Estimated by a model fitted to DFT

Compound & Theory & Remark & Result \\
\hline
RuB$_{2}$(100) [Pmmn] with a ZrIr$_{3}$(111) [Pm$\bar{3}$m] overlayer & surrogate r²SCAN+rVV10 & - & ideal work of separation (W$_{sep}$) 4.7 J/m2 \\
Fm-3m ScSb(100) on Pm-3m PrB6(111) & surrogate r²SCAN+rVV10 & - & ideal work of separation (W$_{sep}$) 1 J/m2 \\
Pm-3m BaSnO3(100) on P4/nmm NdOCl(001) & surrogate r²SCAN+rVV10 & - & ideal work of separation (W$_{sep}$) 0.6 J/m2 \\
Ge(100) [Fd$\bar{3}$m] with a PrCd(110) [Pm$\bar{3}$m] overlayer & surrogate r²SCAN+rVV10 & this method failed a lab check: work of separation & ideal work of separation (W$_{sep}$) 2 J/m2 \\
GaPO$_{4}$(0001) [P3$_{1}$21] with a LaRu$_{2}$(111) [Fd$\bar{3}$m] overlayer & surrogate r²SCAN+rVV10 & this method failed a lab check: work of separation & ideal work of separation (W$_{sep}$) 3.3 J/m2 \\
Ni$_{3}$N(10$\bar{1}$1) [P6$_{3}$22] with a TaB$_{2}$(10$\bar{1}$1) [P6/mmm] overlayer & surrogate r²SCAN+rVV10 & - & ideal work of separation (W$_{sep}$) 4.4 J/m2 \\
Cd(0001) on Pd-ended PdCoO2(0001) (delafossite structure) & surrogate r²SCAN+rVV10 & this method has passed no lab check, and failed one on pairs that react & separation work 3.1 J/m2 \\
La(001)/MgO(001) interface & surrogate r²SCAN+rVV10 & this method failed a lab check: a work of adhesion's change between two substrates & separation work 0.5 J/m2 \\
I4/mcm Hf2Ge(112) on P4/mmm CoPt(100) & surrogate r²SCAN+rVV10 & - & ideal work of separation (W$_{sep}$) 4.4 J/m2 \\
P-6m2 ZrTe(10-10) on P-4m2 AlInP2(100) [zincblende (110)] & surrogate r²SCAN+rVV10 & this method failed a lab check: work of separation & ideal work of separation (W$_{sep}$) 0.6 J/m2 \\
P-3m1 AgScSe2(0001) on P-6m2 InSe(0001) & surrogate r²SCAN+rVV10 & - & ideal work of separation (W$_{sep}$) 0.6 J/m2 \\
ZrRu(100) [Pm$\bar{3}$m] with a ScSi(001) [Cmcm] overlayer & surrogate r²SCAN+rVV10 & - & ideal work of separation (W$_{sep}$) 3.8 J/m2 \\
LaMg(100) [Pm$\bar{3}$m] with a Li(100) [Im$\bar{3}$m] overlayer & surrogate r²SCAN+rVV10 & - & ideal work of separation (W$_{sep}$) 1.1 J/m2 \\
CsCl(100) [Pm$\bar{3}$m] with an InGaO$_{3}$(0001) [P6$_{3}$/mmc] overlayer & surrogate r²SCAN+rVV10 & - & ideal work of separation (W$_{sep}$) 0.7 J/m2 \\
BiNbO$_{4}$(010) [Pnna] with an InF$_{3}$(01$\bar{1}$2) [R$\bar{3}$c] overlayer & surrogate r²SCAN+rVV10 & - & ideal work of separation (W$_{sep}$) 0.3 J/m2 \\
FeCo(110) [Pm$\bar{3}$m] with a CuS$_{2}$(100) [Pa$\bar{3}$] overlayer & surrogate r²SCAN+rVV10 & - & ideal work of separation (W$_{sep}$) 2.8 J/m2 \\